Estimates for ideal, clean interfaces

Im-3m Li(110)/P63/mmc V2GaC(0001) stack
functional: surrogate r2SCAN+rVV10
W_sep: 2.14 J/m^2

Fm-3m PbSe(111)/P-3m1 CaCd2As2(0001) stack
functional: surrogate r2SCAN+rVV10
W_sep: 0.65 J/m^2

P21/c MoO2(010)/I4/mmm In(001) stack
functional: surrogate r2SCAN+rVV10
W_sep: 0.86 J/m^2

Pm-3m MgAg(110)/Pm-3m SrHg(100) stack
functional: surrogate r2SCAN+rVV10
W_sep: 1.55 J/m^2

P6/mmm NbB2(10-11)/Cmcm YGe(010) stack
functional: surrogate r2SCAN+rVV10
W_sep: 2.69 J/m^2

Fm-3m LaS(100) on I4/mcm Co2B(110)
functional: surrogate r2SCAN+rVV10
W_sep: 2.42 J/m^2

Fd-3m Si(100)/F-43m SiGe(110) stack
functional: surrogate r2SCAN+rVV10
W_sep: 2.69 J/m^2

Sb(0001) bonded to ZrO2(110) (polar orthorhombic hafnia structure)
functional: surrogate r2SCAN+rVV10
remark: this method failed a lab check: a work of adhesion's change between two substrates
W_sep: 0.51 J/m^2